# Approximate values from a learned model for materials that may not exist (not first-principles results)

[ML-DFT (r2SCAN)] RbNa2Ag3P2 (R-3m): hole mass (in the ab plane) = 0.35 m_e
[ML-r2SCAN+rVV10] Ca8P4OF2 (I4/mmm): hole mass (in the ab plane) = 0.52 m_e
[ML-DFT (r2SCAN)] H2MnPbSe4 (I-4): hole mass (in the ab plane) = 0.95 m_e
[ML-r2SCAN+rVV10] CsLiPH (P3m1): hole mass (in the ab plane) = 1.02 m_e
[ML-r2SCAN+rVV10] K2O (dipotassium monoxide) (R-3m): hole mass (in the ab plane) = 7.3 m_e
[ML-DFT (r2SCAN)] Cs2CaP2O6 (R-3m): hole mass (in the ab plane) = 2.39 m_e
[ML-r2SCAN+rVV10] NaAgSc2Br8 (P-3): hole mass (in the ab plane) = 5.9 m_e
[ML-DFT (r2SCAN)] La3Ga2AlO9 (P-3m1): hole mass (in the ab plane) = 1.58 m_e
[ML-r2SCAN+U] Ge3MoO6 (R-3): hole mass (in the ab plane) = 2.31 m_e
[ML-DFT (r2SCAN)] Cs2BaNb2O7 (I4/mmm): hole mass (in the ab plane) = 2.27 m_e
[ML-r2SCAN+rVV10] Mg3P2 (trimagnesium diphosphide) (I-42d): hole mass (in the ab plane) = 1.47 m_e
[ML-DFT (r2SCAN)] MnGe4S5 (P-3): hole mass (in the ab plane) = 0.96 m_e
[ML-r2SCAN+U] Ra6ScCr(BO3)6 (R-3): hole mass (in the ab plane) = 14.3 m_e
[ML-DFT (r2SCAN)] Li2NbSbO6 (R3): hole mass (in the ab plane) = 4.6 m_e
[ML-r2SCAN+rVV10] Fr2PCl9 (P42/mnm): hole mass (in the ab plane) = 4.3 m_e
[ML-DFT (r2SCAN)] Ag2Ti(PO4)2 (P-3): hole mass (in the ab plane) = 7.2 m_e